Predictions of a model fitted to DFT for possibly hypothetical materials.

Compound	Space group	Theory	Electrical resistivity at 300 K [uOhm cm]
Nb₅B₂	C2/c	ML-r2SCAN	79